Surrogate-model predictions for known or invented materials (not calculations):

When Rb3Pb2ZnF9 in P-1 is calculated with ML-r2SCAN shifted to the HSE06 gap, the absorption coefficient at 589 nm from direct transitions is 0.0 per μm. We ran ML-r2SCAN shifted to the HSE06 gap on orthorhombic NaYAs₂P₂O₁₂ in Fmm2, No. 42 and found that its predicted absorption onset energy minus bandgap is 0.610 eV. We ran ML-r2SCAN on rhombohedral ordered PbTe₀.₅Se₀.₅ in R3̄m, No. 166 and found that its average LO phonon energy is 17.2 meV. When monoclinic SrCuMn₂O₅ in P2₁/c, No. 14 (at a temperature of 300 K) is calculated with ML-r2SCAN+U, the constant-volume heat capacity is 2.78 MJ/(m³ K). We ran ML-r2SCAN on Ba2LaPt2 in P4/mbm and found that its plasmonic figure of merit −ε′/ε″ at 633 nm is 0.05. When orthorhombic Ca₂FeIrO₇ in Imma, No. 74 is calculated with ML-r2SCAN+U, the elastic stiffness constant C33 is 251 GPa. We ran ML-r2SCAN on tetragonal YScAg in P4/nmm, No. 129 and found that its elastic stiffness constant C13 is 53 GPa. We ran ML-r2SCAN on Ca5Si4Ge6Rh10 in I4/mmm and found that its Debye temperature is 400 K. When VFeCoPd in Pmmm is calculated with ML-r2SCAN, the unscreened Drude plasma energy is 4.23 eV. We ran ML-r2SCAN on cubic Cs₂NaAlF₆ in Fm3̄m, No. 225 and found that its average volume per atom is 15.6 Å3/atom. When Zr4CoAl in I422 is calculated with ML-r2SCAN, the interband part of Im ε(ω) at a photon energy of 3 eV is 14.9. We ran ML-r2SCAN on orthorhombic Sc₆Ir₅In in Immm, No. 71 and found that its figure of merit ρλ along the optimal transport axis is 26.7 ×10⁻¹⁶ Ω m².